Values estimated by a neural network for possibly hypothetical materials (not simulated directly).

When the Nb(110)/1L-GaS junction is calculated with ML-r2SCAN+rVV10 with HSE06 band edges (remark: this method failed a lab check), the φ_Bn is 1.51 eV.
When the Td-WTe₂/1L-WSi₂N₄ junction is calculated with ML-r2SCAN+rVV10 with HSE06 band edges (remark: this method failed a lab check), the φ_Bn is 1.58 eV.
We ran ML-r2SCAN+rVV10 with HSE06 band edges on the In(001)/1L-PtTe₂ junction (remark: this method failed a lab check) and found that its φ_Bn is 0.67 eV.
When the Zn(0001)/1L-WSe₂ junction is calculated with ML-r2SCAN+rVV10 with HSE06 band edges (remark: this method failed a lab check), the φ_Bn is 0.72 eV.